cubic Mo₄ZrY in F4̄3m
functional: ML-DFT-r2SCAN
hydrostatic bulk modulus: 171 GPa

tetragonal GaMnCoO₄ in P4₁22
functional: ML-r²SCAN+U
maximum on-site magnetic moment: 3.61 μB